Estimates for ideal, clean interfaces

ML-estimated r2SCAN+rVV10 gives Ce(001) bonded to ZrSi2(001) (remark: this method has passed no lab check, and failed one on pairs that react) a work of separation of 2.68 J/m2.